| formula | space group | functional | bulk modulus [GPa] |
|---|---|---|---|
| Mg<sub>4</sub>IrRh<sub>2</sub>Sn | R-3m | ML-DFT (r2SCAN) | 117 |
| GeTa<sub>2</sub>O<sub>6</sub> | Cc | ML-DFT (r2SCAN) | 125 |
| La<sub>6</sub>Mo<sub>7</sub>O<sub>30</sub> | R-3 | ML-r2SCAN+U | 85 |
| La<sub>3</sub>ZrSn<sub>2</sub> | Ibam | ML-DFT (r2SCAN) | 51.8 |
| Na3MoO4 | Pc | ML-r2SCAN+U | 61 |
| La<sub>3</sub>Bi<sub>2</sub>Te<sub>3</sub> | P4/nmm | ML-DFT (r2SCAN) | 53 |
| SrLaNiZn | Amm2 | ML-DFT (r2SCAN) | 36.3 |
| Sn3W(PO4)6 | R3 | ML-DFT (r2SCAN) | 58 |